Estimates for ideal, clean interfaces

film of cubic YPd3(100) on face-centered cubic nickel(100) by ML-r²SCAN+rVV10 -> work of separation 3.6 J m⁻²
film of hexagonal PtSn(10-10) on WC-type zirconium monotelluride (10-10) by ML-r²SCAN+rVV10 -> work of separation 0.66 J m⁻²
R3m NiS(02-21) on P-3m1 HfTe2(0001) by ML-r²SCAN+rVV10 -> work of separation 0.45 J m⁻²
lead(001)/cubic perovskite-type SrVO3(110) stack by ML-r²SCAN+rVV10 (remark: this method has passed no lab check, and failed one on pairs that react) -> work of separation 0.46 J m⁻²
P42/mnm ZnSb2O6(100) on R-3m Ba2PCl(10-14) by ML-r²SCAN+rVV10 -> work of separation 1.64 J m⁻²
film of cubic rubidium hydride (110) on cubic sodium bromide (100) by ML-r²SCAN+rVV10 -> work of separation 0.36 J m⁻²
film of rhombohedral B13C2(01-12) on orthorhombic iridium monosilicide (011) by ML-r²SCAN+rVV10 -> work of separation 3.6 J m⁻²
silver(111)/calcium hexaboride-type lanthanum hexaboride (111) stack by ML-r²SCAN+rVV10 (remark: this method has passed no lab check, and failed one on pairs that react) -> work of separation 1.32 J m⁻²
film of α-Al(111) on hexagonal manganese bismuth (10-10) by ML-r²SCAN+rVV10 -> work of separation 1.06 J m⁻²
film of tetragonal dizirconium silicide (001) on monoclinic zirconia(11-1) by ML-r²SCAN+rVV10 (remark: this method failed a lab check: work of separation) -> work of separation 2.48 J m⁻²
film of trigonal titanium ditelluride (0001) on monoclinic Ba2ZnO3(001) by ML-r²SCAN+rVV10 (remark: this method failed a lab check: work of separation) -> work of separation 0.4 J m⁻²
P4/mmm FePd(001) on Fm-3m ZrB12(100) by ML-r²SCAN+rVV10 -> work of separation 5.56 J m⁻²
Al(001) on SiC(10−10) (4H structure) by ML-r²SCAN+rVV10 (remark: this method failed its lab check) -> work of separation 2.95 J m⁻²
P42/mnm IrO2(100) on Pm-3m ThRh3(100) by ML-r²SCAN+rVV10 -> work of separation 3.4 J m⁻²
film of tetragonal copper indium diselenide (110) on rhombohedral KTbS2(10-14) by ML-r²SCAN+rVV10 -> work of separation 0.5 J m⁻²
film of trigonal dititanium oxide (0001) on orthorhombic ditungsten carbide (010) by ML-r²SCAN+rVV10 -> work of separation 5.6 J m⁻²
film of cubic titanium carbide (100) on hexagonal magnesium(10-11) by ML-r²SCAN+rVV10 -> work of separation 2.14 J m⁻²
Cr(110) on ThO2(111) (fluorite structure) by ML-r²SCAN+rVV10 (remark: this method failed a lab check: a work of adhesion's change between two substrates) -> work of separation 1.75 J m⁻²
AgMg(110)/Mn5Si3-type pentatitanium trisilicide (10−10) stack by ML-r²SCAN+rVV10 (remark: this method has passed no lab check, and failed one on pairs that react) -> work of separation 2.21 J m⁻²
F-43m AgI(111)B on Imm2 SrSi6N8(010) by ML-r²SCAN+rVV10 -> work of separation 0.43 J m⁻²
film of orthorhombic Pb2OClF(010) on cubic barium oxide (100) by ML-r²SCAN+rVV10 -> work of separation 0.33 J m⁻²
film of hexagonal tungsten diboride (10-12) on cubic sodium bromide (100) by ML-r²SCAN+rVV10 (remark: this method failed a lab check: work of separation) -> work of separation 0.64 J m⁻²
film of rhombohedral diyttrium carbide (10-14) on orthorhombic divanadium carbide (110) by ML-r²SCAN+rVV10 -> work of separation 3.05 J m⁻²
film of tetragonal molybdenum dioxide (100) on cubic iridium(110) by ML-r²SCAN+rVV10 -> work of separation 2.78 J m⁻²
P-31c Ti6O(0001) on Fm-3m Ni(100) by ML-r²SCAN+rVV10 -> work of separation 5.53 J m⁻²
film of fcc gold(100) on hexagonal potassium antimonide (10-11) by ML-r²SCAN+rVV10 (remark: this method failed a lab check: work of separation) -> work of separation 1.22 J m⁻²
film of tetragonal tungsten disilicide (101) on trigonal titanium disulfide (0001) by ML-r²SCAN+rVV10 (remark: this method failed a lab check: work of separation) -> work of separation 1.05 J m⁻²
film of rhombohedral Bi2Te2Se(0001) on tetragonal zirconia(001) by ML-r²SCAN+rVV10 -> work of separation 0.32 J m⁻²
film of C40 niobium digermanide (10-10) on monoclinic gallium(III) selenide (010) by ML-r²SCAN+rVV10 (remark: this method failed a lab check: work of separation) -> work of separation 1.44 J m⁻²
R-3m SrZrN2(10-14) on F-43m TiCoSb(110) by ML-r²SCAN+rVV10 -> work of separation 1.48 J m⁻²
film of hexagonal carbon(0001) on trigonal V6C5(0001) by ML-r²SCAN+rVV10 -> work of separation 0.38 J m⁻²
film of cubic sodium bromide (100) on rock-salt lithium fluoride (100) by ML-r²SCAN+rVV10 -> work of separation 0.23 J m⁻²